These notes report only estimates from a machine-learned model of what the named methods would give, not calculations or measurements. Some random noise has been added.

Our ML-predicted HSE06 estimate of the total binding energy (neutral cluster relative to all its separate neutral parts, positive if bound) for a monovacancy with two Ge and one Sn substituted in its first shell in Si (Fd-3m) is 2.1 eV.
When Ag(111) on Ti2N(101) (anti-rutile structure) with 9.7e14 atoms/cm² of N trapped beneath the film (remark: not checked against measurements) is treated with ML-predicted r2SCAN, the relaxed interfacial work of separation is 1.1 J/m2.
This section concerns In(101) on Mo2N(100) (anti-anatase structure) with O at an areal density of 7.4 nm^-2 where the two meet (remark: this method has passed no lab check, and failed one on pairs that react), whose relaxed adhesion energy (work per area to split the interface, minimized over which surface keeps the impurity) in ML-predicted r2SCAN+rVV10 is 1.3 J/m².
At the ML-predicted HSE06 level, the trap binding energy (last interstitial only, all species neutral, positive if trapped) for the defect in silicon made by adding a single Al interstitial to the Al4V cluster is 2.2 eV.
Q: What is the ML-predicted HSE06 binding energy (separated minus paired, all defects neutral) for the nearest-neighbour configuration of In occupying one Ge site and a single Mn atom replacing Si in SiGe? A: 0.65 eV.
System: the 1NN complex of interstitial Sc with Cl on the O sublattice in Cu2O (Pn-3m); functional: ML-predicted HSE06; neutral binding energy (referenced to the two isolated neutral defects, positive if pairing is favoured): about 0.5 eV.
Here the film-substrate work of separation (including relaxation, with the impurity remaining on the surface where it is more stable) for an overlayer of Pd(111) on baddeleyite-type ZrO2(111) with 13.2 atoms/nm² of B at the buried interface (remark: this method failed a lab check: a work of adhesion's change between two substrates) is given by ML-predicted r2SCAN+rVV10 as about 1.7 J/m2.
Estimated dopant segregation energy for one Al atom in place of a host Si atom located at the Si(001)/Ti2N (relaxed from COD 1100031) boundary (remark: an idealized interface) (ML-predicted r2SCAN): -1.1 eV.
Method: ML-predicted HSE06; property: defect binding energy (pair and separate parts all uncharged, positive means bound); structure: the nearest-neighbour pair of the W_i defect and an interstitial W atom in Si (Fd-3m); value: 1.10 eV.
Our ML-predicted HSE06 estimate of the defect-pair binding energy for an extra Zr atom between lattice sites with the N_Ge substitutional defect as its nearest neighbour in SiGe, ordered as zinc blende (the real alloy is random) (remark: all defects neutral) is 2.37 eV.
Checked the ML-predicted r2SCAN interfacial segregation energy for one Pd atom in an interstitial position placed at the PdGa (relaxed from COD 8103055)-on-Si(110) interface (remark: an idealized interface) and got about -1.5 eV.
Entry for a single S vacancy as a nearest neighbour of Ba at a site normally held by Mo in bulk 2H-MoS2: ML-predicted HSE06 pair binding strength (energy by which the neutral pair lies below its separate neutral constituents) = 4.14 eV.
